Machine-learning estimates, not calculations

wurtzite GaN (P63mc), complex of As on the Ga sublattice and Sc on the Ga sublattice at nearest-neighbour separation by ML-HSE06 → binding energy with pair and constituents neutral 0.25 eV
m-HfO2, nearest-neighbor pair of a Co_i interstitial and substitutional N on the O sublattice by estimated HSE06 → complex binding energy for total charge -2 0.1 eV
3C-SiC, Li on the Si site paired with Se in place of one C atom by surrogate HSE06 → binding energy (positive if they attract) (Li_Si(-2) + Se_C(+2) → Li_Si–Se_C(0)) 3.04 eV